* Ti$_2$HfSr$_2$C$_6$ [P3m1, #156], (0001) surface plane: an ML model of the study of adsorption in HSE06+D4 (starting from r²SCAN's structures) OH adsorption energy (HSE06+D4) -1.74 eV